Values estimated by a neural network for materials that may not exist (not calculations):

Crystal & Method & Remark & Result \\
\hline
PtNb electrode on amorphous SiO$_{2}$ & ML-r2SCAN meta-GGA & a learned potential made the glass & unrelaxed work of separation 1.32 J/m² \\
In$_{0.3125}$Ga$_{0.6875}$As$_{0.875}$Sb$_{0.125}$/AlAs heterojunction, strained to In$_{0.1875}$Al$_{0.8125}$As (001) & ML-HSE06 + spin-orbit coupling & this method failed a lab check & electron barrier from the first layer into the second 0.46 eV \\